Estimates for ideal, clean interfaces

ML-r2SCAN+rVV10 run on Bi4Se3(0001) (R-3m)/Cs2PtCl6(111) (Fm-3m) stack (remark: this method failed a lab check: work of separation) finished: interface separation energy = 0.26 J m-2
ML-r2SCAN+rVV10 run on I4/mcm W2B(211) on Fm-3m ThP(100) finished: interface separation energy = 3.04 J m-2